Surrogate-model predictions

According to ML-r2SCAN, the -1 state of O-site As with an adjacent O vacancy in ZrO2 (space group P42/nmc) (tetragonal) has a migration barrier of 2.94 eV.
At the ML-estimated r2SCAN level, Br on interstitial sites in charge state +1 in GaP (zinc-blende) shows a migration barrier of 1.34 eV.
At the ML-r2SCAN level, the -2 state of Ti substituting Si and migrating via a Si vacancy in Si (diamond-cubic) shows a long-range migration barrier of 1.72 eV.